The numbers that follow are not calculations or measurements: all are machine-learned estimates of what the specified method would give. Some random noise has been added.

In the case of interstitial B next to interstitial Zn in zinc-blende SiGe (F-43m, an ordered alloy), the association energy (energy released on pairing) for neutral pair from neutral constituents from ML-estimated HSE06 hybrid DFT is about 1.8 eV.
If ML-estimated HSE06 hybrid DFT is used for the chromium-lithium pair (Cr_Si–Li_Ge) in zinc-blende SiGe (ordered alloy phase), the resulting pair binding energy for neutral defects (positive = bound) is 1.67 eV.
At the ML-estimated HSE06 hybrid DFT level, the pairing energy (neutral defects, energy released on pairing) for the Nb_Si–Y_Ge complex in zinc blende SiGe (F-43m, #216, alloy in an ordered configuration) is 3.5 eV.
Within the ML-estimated HSE06 hybrid DFT approximation, the association energy (energy released on pairing) for neutral defects for As on Si's site next to Zn on Si's site in diamond cubic Si (Fd-3m) takes the value 1.7 eV.
Result for an interstitial Mo atom neighboring an interstitial Co atom (Mo$_{\mathrm{i}}$–Co$_{\mathrm{i}}$) in Si, ML-estimated HSE06 hybrid DFT level, E$_{bind}$ (neutral defects, energy cost of separating the pair): 1.38 eV.
The table lists the ML-estimated HSE06 hybrid DFT binding energy (positive if they attract) (between neutral defects) for Zr on Si's site next to interstitial vanadium in zinc-blende SiGe (F-43m, an ordered alloy) as 1.5 eV.
[ML-estimated HSE06 hybrid DFT] The full dissociation energy (cost of separating the cluster into a vacancy and individual dopants, all neutral) for a vacancy decorated with one Se and three Al on adjacent substitutional sites in elemental silicon (Si) is about 5.65 eV.
Next is the MgAs3V complex in diamond-cubic Ge, where ML-estimated HSE06 hybrid DFT puts the total binding energy (energy released on assembling the neutral cluster from isolated neutral defects) at 6.6 eV.
Based on ML-estimated HSE06 hybrid DFT, the pair binding energy (positive if bound) for neutral pair from neutral constituents for C_{i}-Ni_{i} in α-germanium is estimated at 1.23 eV.
In this work, the pairing energy (positive if bound) for neutral pair from neutral constituents for the Mg_Si-Ta_Si complex in zinc-blende Si0.5Ge0.5 (ordered alloy phase) at the ML-estimated HSE06 hybrid DFT level is 1.3 eV.
For the binding energy Eb (neutral defects, positive = bound) of the Pd_{Ge}-Cu_{Ge} complex in α-Ge, ML-estimated HSE06 hybrid DFT yields about 0.65 eV.
For Re on Ge's site next to interstitial S in diamond-cubic Ge (Fd-3m), the binding energy of the complex for neutral pair from neutral constituents (positive if bound) expected from ML-estimated HSE06 hybrid DFT is about 1.40 eV.
Entry for Co on Ge's site next to Sc on Ge's site in zinc-blende SiGe (F-43m, an ordered alloy): ML-estimated HSE06 hybrid DFT Eb (energy released on pairing) for neutral defects = about 0.5 eV.
Going by ML-estimated HSE06 hybrid DFT, the association energy (neutral pair from neutral constituents, isolated defects minus complex) for O on Ge's site next to interstitial C in zinc-blende SiGe (F-43m, an ordered alloy) should be 3.18 eV.
Estimated E_bind for neutral defects (positive if bound) for Pd on Si's site next to Te on Si's site in diamond cubic Si (Fd-3m) (ML-estimated HSE06 hybrid DFT): about 1.9 eV.
